Output of a DFT surrogate for real and hypothetical materials

Calculations on the sodium hafnium oxide NaHfO$_3$ in R$\bar{3}$ with ML-PBE0 yield an estimated band gap of 6.31 eV.
Calculations on the rubidium sodium indium hydride Rb$_2$NaInH$_6$ in Fm$\bar{3}$m with ML-HSE06 yield an optical dielectric constant of 3.28.
With ML-r²SCAN, we obtain for amorphous Fe$_{0.49}$P$_{0.29}$Si$_{0.18}$B$_{0.04}$ (remark: a learned potential made the glass) an E$_{form}$ of -0.08 eV atom⁻¹.
Calculations on NbW$_3$ intermetallic in Fm$\bar{3}$m with ML-r²SCAN yield an orientation-averaged linear expansion coefficient α(300 K) of 4.7 ×10⁻⁶ K⁻¹.
Calculations on Ta$_3$N$_5$ (001) contacted by Cu (110) with ML-r2SCAN+rVV10 with HSE06 band edges (remark: this method failed a lab check) yield an E$_c$ − E$_F$ at the interface of 0.31 eV.
Calculations on the YScO$_3$/NaNbO$_3$ heterojunction on a (001) YScO$_3$ substrate with an ML model of a dielectric-dependent hybrid + SOC (remark: this method failed a lab check) yield a VBO (YScO$_3$ relative to NaNbO$_3$) of -0.06 eV.
Calculations on amorphous Ni40La37Ge23 oxynitride with 85% N with ML-r2SCAN with HSE06's shift (remark: a learned potential made the glass; this method failed a lab check) yield an estimated E$_{Tauc}$ of 2.61 eV.
Calculations on Ti$_2$GeO$_6$ in C2/m with ML-HSE06 yield an estimated band gap of 3.64 eV.